ML estimates for materials that may not exist (not first-principles results)

crystal, space group, system, functional, remark, result
rhombohedral KTbS2, "R-3m, #166", "Se_S defect, under the most favorable growth conditions for the defect", ML-r²SCAN+rVV10 with HSE06 band edges, further charges may be stable, defect formation enthalpy with the Fermi energy at midgap 0.2 eV
AgSr on amorphous SiO2, -, -, ML-r2SCAN, a learned potential made the glass; this method failed a lab check, metal gate effective work function 2.9 eV
BaTiO3(110) [P4mm]/CuAlTe2(110) [I-42d] interface, -, -, ML-r²SCAN+rVV10 with HSE06 band edges, -, Ev(BaTiO3) - Ev(CuAlTe2) -3.1 eV
B6O(10-11) [R-3m]/CrGeTe3(0001) [R-3] interface, -, -, ML-r²SCAN+rVV10, this method failed a lab check, work of separation 0.9 J m-2
rhombohedral YHf3Ru4, "R-3m, #166", -, ML-r2SCAN, -, rigidity modulus 93 GPa
monoclinic Y6PdTe5, "C2/m, #12", -, ML-r²SCAN+rVV10, -, bulk elastic modulus 60 GPa
amorphous Hf73La27 oxynitride with 31% N, -, -, ML-r²SCAN+rVV10, a learned potential made the glass, modulus of elasticity 126 GPa
"amorphous SiGeBON (25.6 at.% Si, 9.3 at.% Ge, 3.9 at.% B, 32.4 at.% O and 28.8 at.% N)", -, -, ML-r²SCAN+rVV10, a learned potential made the glass, modulus of elasticity 126 GPa
"In0.3125Ga0.6875As/Al0.625Ga0.375As heterostructure, coherently strained to (110)-oriented GaAs0.25P0.75", -, -, ML-HSE06+SOC, this method failed a lab check, Ec(Al0.625Ga0.375As) - Ec(In0.3125Ga0.6875As) 0.2 eV
monoclinic In2AlP3, "Cc, #9", Si_P defect, ML-r²SCAN+rVV10 with HSE06 band edges, further charges may be stable, ε(0/-) − Ev 0.4 eV
F-43m InAs(110) on F-43m AlP(110), -, -, ML-r²SCAN+rVV10 with HSE06 band edges, -, Ev(InAs) - Ev(AlP) 0.9 eV
amorphous SiO2/HfO2 with an oxide layer of 75% Sn and 25% Be, -, -, ML-r2SCAN, a learned potential made the glass; this method failed a lab check; the HfO2 is largely crystalline, Vt shift 0.00 V
hexagonal Ti4SnC2As, "P-6m2, #187", -, ML-r2SCAN, -, bulk elastic modulus 158 GPa
"amorphous titanium tantalum hafnium oxide (Ta/(Ti+Ta+Hf) = 0.22, Hf/(Ti+Ta+Hf) = 0.12)", -, -, ML-r²SCAN+rVV10, a learned potential made the glass, formation energy -3.3 eV atom⁻¹
Lu3Si5 on AlGaSb2(001), -, -, ML-r²SCAN with HSE06 band edges, this method failed a lab check, n-type Schottky barrier height 0.3 eV
hexagonal BaLiAs, "P6_3/mmc, #194", -, ML-r²SCAN+rVV10, -, average linear thermal expansion coefficient at room temperature 16 10⁻⁶/K
amorphous aluminum germanium oxide (Ge/(Al+Ge) = 0.35), -, -, ML-r²SCAN+rVV10, a learned potential made the glass, modulus of elasticity 127 GPa
monoclinic V2SbS2, "P2_1/m, #11", "V–Sb exchange defect, charge: 0", ML-r2SCAN, -, swap energy ΔE_swap for two nearby atoms 4.0 eV
"Si/Si0.9375Ge0.0625 heterostructure, coherently strained to (001)-oriented Si0.75Ge0.25", -, -, ML-HSE06+SOC, this method failed a lab check, Ev(Si) - Ev(Si0.9375Ge0.0625) 0.0 eV
tetragonal SrRuO4, "I-4, #82", -, ML-r2SCAN, -, rigidity modulus 13 GPa
PtSn2(111) [Fm-3m]/BaAgSb(10-10) [P6_3/mmc] interface, -, -, ML-r²SCAN+rVV10 with HSE06 band edges, this method failed a lab check, n-type Schottky barrier height 0.6 eV
tetragonal BaPtIn2, "I4/mmm, #139", -, ML-r2SCAN, -, ΔHf -0.7 eV atom⁻¹
tetragonal V3BiB8(0 0 1), "P4/mmm, #123", -, ML-LDA, -, E_surf 0.3 J m-2
YWOAs2, P1, -, ML-r2SCAN, -, predicted electronic band gap 0.0 eV
Zn0.25Mg0.75S/ZnS0.375Se0.625 on ZnSe(110), -, -, ML-HSE06+SOC, this method failed a lab check, Ec(ZnS0.375Se0.625) - Ec(Zn0.25Mg0.75S) -0.4 eV
tetragonal Sr5Er8Zn4O21, "I4/m, #87", -, ML-r2SCAN, -, ΔHf -3.2 eV atom⁻¹
trigonal GaPO4 (gallium phosphate), "P3_121, #152", O_i defect, ML-r²SCAN with HSE06 band edges, further charges may be stable, ε(0/-) − Ev 3.8 eV
AlGaN2(000-1)/LaNi3 interface, -, -, ML-r2SCAN, -, interface energy 0.7 J m-2
trigonal Ni2Pd2Au(12-30), "P-3, #147", -, ML-r2SCAN, -, E_surf 1.4 J m-2
"PbHfO3/SrHfO3 heterostructure, coherently strained to (001)-oriented NdScO3", -, -, an ML model of a dielectric-dependent hybrid+SOC, this method failed a lab check, Ec(SrHfO3) - Ec(PbHfO3) 1.8 eV
Zr3Pt4Sb4, Pc, Te on Zr's site, ML-DD-RSH-CAM, further charges may be stable, ε(+/0) − Ev 0.6 eV
rhombohedral CsTiReN4(0001), "R-3m, #166", -, ML-r²SCAN+rVV10, -, E_vac − E_VBM 3.6 eV